We used a machine-learned model to estimate what the named method would give for every value below; these are not calculations or measurements. Some random noise has been added.

Our ML-predicted HSE06 estimate of the stepwise interstitial binding energy for H at an interstitial site bound to the PV cluster in Si (remark: all defects neutral) is 2.7 eV.
[ML-predicted r2SCAN+rVV10] The relaxed separation work (lower of the values for leaving the impurity on the film or on the substrate) for the Cd(0001)/litharge-type SnO(001) boundary decorated with 8.7 H atoms per square nanometre (remark: this method failed a lab check: a work of adhesion's change between two substrates) is 0.3 J/m2.
Result for an interstitial Cu atom at the NbS/Si(001) interface (remark: an idealized interface), ML-predicted r2SCAN level, segregation energy: -1.0 eV.
The ML-predicted HSE06 functional places the pair binding energy for substitutional In on the Ge site next to H at an interstitial site in germanium (remark: all defects neutral) at about 1.42 eV.
The ML-predicted HSE06 binding energy (drop in energy from two distant neutral defects to one neutral pair) for a complex of substitutional Y on the Ti site and C on the Ti sublattice at nearest-neighbour separation in anatase TiO2 is 0.83 eV.
Evaluating the relaxed work of separation (impurity left on the energetically preferred surface) for the Sn(100)/C-ended WC(0001) (tungsten carbide structure) interface with 5.7e14 atoms/cm² of P (remark: this method has passed no lab check, and failed one on pairs that react) with ML-predicted r2SCAN+rVV10 gives 0.9 J/m².
In this work, the pairwise binding energy for the first-neighbour pair formed by Sc on the Si sublattice and the Ag interstitial in silicon (remark: all defects neutral) at the ML-predicted HSE06 level is 2.8 eV.
ML-predicted HSE06 pair dissociation energy (energy needed to split the neutral pair into isolated neutral defects) for the first-neighbour pair formed by Ga on the Ge sublattice and Mn substituting for Si in SiGe: about 0.61 eV.
ML-predicted r2SCAN | ε-TaN-type TaN(10-11) covered first with 1/3 ML of B and then with Os(0001) (remark: not checked against measurements) | work of separation | 3.0 J/m²
ML-predicted r2SCAN+rVV10 puts the relaxed interfacial work of separation for an interface holding F at a coverage of 1.25 ML between Pb(001) and LaB6(111) (calcium hexaboride structure) (remark: this method has passed no lab check, and failed one on pairs that react) at about 0.49 J/m2.
With exchange and correlation described by ML-predicted HSE06, the binding energy for a single Cu atom replacing Ge next to interstitial Ag in Ge (remark: all defects neutral) is 1.34 eV.
For the segregation energy of the Bi-on-Si substitution at the interface between ScNi5 (relaxed from COD 1523295) and SiGe(110) (remark: an idealized interface), ML-predicted r2SCAN yields about -1.02 eV.
The segregation energy (final minus initial energy as the dopant leaves the semiconductor interior for the best interface site) for an extra Au atom between lattice sites at the plane of contact between HfGe and Si(110) (remark: an idealized interface), according to ML-predicted r2SCAN, is about -2.22 eV.
For the solute segregation energy (energy with the dopant at its preferred interface site less that with it in the semiconductor) of interstitial Mn located at the Si(110)/HfGe2 boundary (remark: an idealized interface), ML-predicted r2SCAN yields about -1.7 eV.
The entry for an interface between Tl (hcp) and Si(001) containing interstitial C (remark: an idealized interface) records the ML-predicted r2SCAN segregation energy (energy change on moving the dopant from inside the semiconductor to its most stable interface site) as -1.94 eV.
If you need the interstitial trapping energy for the Mn interstitial attached to a vacancy with three Be on neighbouring lattice sites in Si (remark: all defects neutral), ML-predicted HSE06 gives about 2.5 eV.
Note that the ML-predicted HSE06 pair stabilization energy (energy saved by combining two neutral defects into a neutral complex) for a complex of an interstitial Ta atom and a single Cl atom replacing Ge at nearest-neighbour separation in Ge is 2.3 eV.
Checked the ML-predicted r2SCAN relaxed work of separation for Ir(111) deposited over F at 8.9 atoms per nm² on SrO(110) (rock salt structure) (remark: not checked against measurements) and got 1.2 J/m².
